| crystal | space group | system | functional | remark | ε(+/0) − E_v [eV] |
|---|---|---|---|---|---|
| ZnBe2Se3 | Cc | Al on Zn's site | ML-r2SCAN with HSE06 band edges | further charges may be stable | 3.3 |
| roterbärite (PdCuBiSe3) | - | substitutional Cr impurity at the Cu site | ML-r2SCAN with HSE06 band edges | further charges may be stable | 0.8 |
| cubic PrNaTe2 | #227 | substitutional Ga impurity at the Na site | ML-HSE | further charges may be stable; 4f levels left out | 1.0 |
| orthorhombic Sn4GaAlMg4O15 | #33 | substitutional vanadium impurity at the Sn site | ML-r2SCAN with HSE06 band edges | further charges may be stable | 2.5 |
| Ca3Al2As4 | C2/c | Si on Al's site | ML-DD-RSH-CAM | further charges may be stable | 1.5 |
| InAlO3 | P63/mmc | Fe on Al's site | ML-HSE | further charges may be stable | 0.5 |
| monoclinic AuGeAs | #5 | substitutional Se impurity at the As site | ML-DD-RSH-CAM | further charges may be stable | 0.4 |
| triclinic C5H6N2O2S | #2 | substitutional Cl impurity at the S site | ML-r2SCAN with HSE06 band edges | further charges may be stable | 1.5 |
| monoclinic Dy4Se3O4 | #12 | O monovacancy | ML-r2SCAN+rVV10 with HSE06 band edges | further charges may be stable; 4f levels left out | 1.5 |
| tetragonal SrGe2P2 | #105 | substitutional Se impurity at the P site | ML-HSE | further charges may be stable | 1.2 |
| tetragonal SnSrBiAgTe4 | #82 | Sr on the Bi site | ML-r2SCAN+rVV10 with HSE06 band edges | further charges may be stable | 0.1 |
| cubic ordered Ga0.25Al0.75As | #215 | As on the Al site | ML-r2SCAN with HSE06 band edges | further charges may be stable | 1.1 |
| orthorhombic titania | #29 | interstitial Ti | ML-r2SCAN with HSE06 band edges | further charges may be stable | 3.7 |
| CuP2 | P21/c | Cr on Cu's site | ML-r2SCAN+rVV10 with HSE06 band edges | further charges may be stable | 0.7 |
| tetragonal germanium(IV) sulfide | #142 | substitutional N impurity at the Ge site | ML-HSE | further charges may be stable | 1.3 |
| orthorhombic GaCdON | #29 | Ga on the Cd site | ML-HSE | further charges may be stable | 1.6 |
| monoclinic MgCu2SiSe3S | #8 | substitutional P impurity at the Si site | ML-r2SCAN with HSE06 band edges | further charges may be stable | 1.3 |
| orthorhombic Li2Mg2S3O12 | #60 | substitutional Hg impurity at the Mg site | ML-r2SCAN with HSE06 band edges | further charges may be stable | 1.3 |
| orthorhombic AgErS2 | #62 | Er on the Ag site | ML-HSE | further charges may be stable; 4f levels left out | 2.4 |
| CaIrO3-type manganese metagermanate | - | interstitial O | ML-r2SCAN with HSE06 band edges | further charges may be stable | 0.8 |
| rhombohedral gallia | #167 | substitutional Cr impurity at the Ga site | ML-DD-RSH-CAM | further charges may be stable | 1.8 |
| tetragonal praseodymium oxytelluride | #139 | Te monovacancy | ML-DD-RSH-CAM | further charges may be stable; 4f levels left out | 2.3 |
| monoclinic monocalcium gallate | #11 | interstitial O | ML-r2SCAN with HSE06 band edges | further charges may be stable | 1.1 |
| Ba2SrAs4 | Fdd2 | Ag on As's site | ML-HSE | further charges may be stable | 0.4 |